Neural-network predictions for possibly hypothetical materials (not first-principles results).

Task: estimate the ML-DFT-r2SCAN result for the neutral Y vacancy (VY) in Sn9SrY2 (P4/mmm) (at the Y-rich extreme).
Answer: formation energy 2.3 eV

Task: estimate the ML-DFT-r2SCAN result for the neutral S vacancy (VS) in Cu2In2MnS5 (P6_3/mmc) (at the S-rich extreme).
Answer: formation energy 2.1 eV

Task: estimate the ML-DFT-r2SCAN result for a neutral O vacancy in SrMg2MoO6 (R3) (O-rich).
Answer: formation energy 4.7 eV

Q: What does ML-DFT-r2SCAN give for the neutral N vacancy (VN) in CuMgMo2N3 (P2/m) (at the N-rich extreme)?
A: The formation energy is 1.7 eV.

Q: What does ML-DFT-r2SCAN give for the neutral Rh vacancy (VRh) in AlO4Rh (I4_1md) (at the Rh-rich extreme)?
A: The formation energy is 6.9 eV.

Task: estimate the ML-DFT-r2SCAN result for the neutral S vacancy (VS) in InMnNd3S7 (P6_3) (at the S-rich extreme).
Answer: formation energy 2.4 eV

Q: What does ML-r²SCAN+rVV10 give for the neutral Se vacancy (VSe) in HgSe9W3Zn2 (R3m) (at the Se-rich extreme)?
A: The formation energy is 2.5 eV.

Q: What does ML-DFT-r2SCAN give for the neutral Pt vacancy (VPt) in Pt3Ru (Pm-3m) (at the Pt-rich extreme)?
A: The formation energy is 1.1 eV.